Machine-learning estimates, not calculations

compound; system; method; energy released by the reaction Mg_Zn(0) + Si_Zn(0) → Mg_Zn–Si_Zn(0) [eV]
zinc-blende ZnS; Mg_Zn substitutional defect in the first coordination shell of substitutional Si on the Zn site; ML-HSE06; 0.21